- glassy Ta₈₇Zr₇Si₆: ML-r²SCAN (remark: a learned potential made the glass) mass density 14.8 g/cm³
- ZrO₂-WO₃-Bi₂O₃-HfO₂ glass (molar ratio 49.2:34.2:7:9.6): ML-r²SCAN+rVV10 (remark: a learned potential made the glass) mass density 6.4 g/cm³
- amorphous Zr68C21La11: ML-r²SCAN (remark: a learned potential made the glass) mass density 6.3 g/cm³
- Te₃₆Ge₃₅As₂₁Si₈ glass: ML-r²SCAN+rVV10 (remark: a learned potential made the glass) mass density 5.1 g/cm³
- Ge₄₉Te₂₁S₁₈Se₁₂ glass: ML-r²SCAN+rVV10 (remark: a learned potential made the glass) mass density 4.7 g/cm³
- In₂O₃-WO₃-Al₂O₃ glass (molar ratio 69.3:24.6:6.1): ML-r²SCAN+rVV10 (remark: a learned potential made the glass) mass density 6.8 g/cm³
- amorphous Hf55Y34Si11 oxynitride with 15% N: ML-r²SCAN+rVV10 (remark: a learned potential made the glass) mass density 7.4 g/cm³
- glassy Fe₆₃Ta₂₀Ni₁₇: ML-r²SCAN (remark: a learned potential made the glass) mass density 10.5 g/cm³